Properties predicted by machine learning for materials that may not exist (not calculations).

We ran ML-r2SCAN+rVV10 with HSE06 band edges on monolayer Bi2Te3 on NbC(100) (remark: this method failed a lab check) and found that its ΦBn is -0.86 eV. We ran ML-r2SCAN+rVV10 with HSE06 band edges on the Mo(111)/single-layer WSSe (Se side down) junction (remark: this method failed a lab check) and found that its ΦBn is 0.75 eV. When the Cu(111)/single-layer InSe junction is calculated with ML-r2SCAN+rVV10 with HSE06 band edges (remark: this method failed a lab check), the ΦBn is 0.23 eV. When the Nb2CS2/single-layer MoTe2 junction is calculated with ML-r2SCAN+rVV10 with HSE06 band edges (remark: this method failed a lab check), the ΦBn is 1.39 eV. We ran ML-r2SCAN+rVV10 with HSE06 band edges on monolayer MoSi2N4 on Ag(111) (remark: this method failed a lab check) and found that its ΦBn is 0.12 eV. We ran ML-r2SCAN+rVV10 with HSE06 band edges on monolayer PtSe2 on CuZn(110) (remark: this method failed a lab check) and found that its ΦBn is 0.89 eV. When the Sn(101)/single-layer ZrNCl junction is calculated with ML-r2SCAN+rVV10 with HSE06 band edges (remark: this method failed a lab check), the ΦBn is 0.18 eV. When the TaS2/single-layer PdSe2 junction is calculated with ML-r2SCAN+rVV10 with HSE06 band edges (remark: this method failed a lab check), the ΦBn is 1.82 eV. We ran ML-r2SCAN+rVV10 with HSE06 band edges on the CoSi2(110)/single-layer PtS2 junction (remark: this method failed a lab check) and found that its ΦBn is 1.10 eV. We ran ML-r2SCAN+rVV10 with HSE06 band edges on the Ti3C2Cl2/single-layer SnO junction (remark: this method failed a lab check) and found that its ΦBn is 2.50 eV. We ran ML-r2SCAN+rVV10 with HSE06 band edges on monolayer h-BN on CoSi2(110) (remark: this method failed a lab check) and found that its ΦBn is 3.56 eV. We ran ML-r2SCAN+rVV10 with HSE06 band edges on the Y(0001)/single-layer HfSe2 junction (remark: this method failed a lab check) and found that its ΦBn is 0.17 eV.